Estimated by a model fitted to DFT

We ran ML-r2SCAN+rVV10 on TaP (001) grown on Ti4O5 (001) and found that its work of separation per unit area is 3.07 J m⁻². We ran ML-r2SCAN+rVV10 on Zr5Te4 (110) grown on CaAg (111) and found that its work of separation per unit area is 1.03 J m⁻². When Fm-3m K2SiF6(110) on Fm-3m Mg2Ge(110) is calculated with ML-r2SCAN+rVV10, the work of separation per unit area is 0.35 J m⁻². We ran ML-r2SCAN+rVV10 on YH2 (111) grown on ZrRu (100) and found that its work of separation per unit area is 3.34 J m⁻². When SrRuO3 (010) grown on Ta2Ni (211) is calculated with ML-r2SCAN+rVV10, the work of separation per unit area is 5.34 J m⁻². When Cmcm Zr3AlN(001) on Fm-3m Pt(110) is calculated with ML-r2SCAN+rVV10, the work of separation per unit area is 5.5 J m⁻². When Ru (0001) grown on NdGa2 (0001) is calculated with ML-r2SCAN+rVV10, the work of separation per unit area is 3.96 J m⁻². We ran ML-r2SCAN+rVV10 on Li2O (111) grown on cubic CdSe (111)A and found that its work of separation per unit area is 0.45 J m⁻². We ran ML-r2SCAN+rVV10 on ScNbO4 (11-1) grown on ScTaO4 (11-1) and found that its work of separation per unit area is 2.46 J m⁻². We ran ML-r2SCAN+rVV10 on TaP (103) grown on Bi3Se4 (0001) and found that its work of separation per unit area is 0.78 J m⁻². When MnPt (101) grown on SrCaGe (001) is calculated with ML-r2SCAN+rVV10 (remark: this method failed a lab check: work of separation), the work of separation per unit area is 1.84 J m⁻². When LaNi2 (110) grown on Ti2O (0001) is calculated with ML-r2SCAN+rVV10, the work of separation per unit area is 3.86 J m⁻².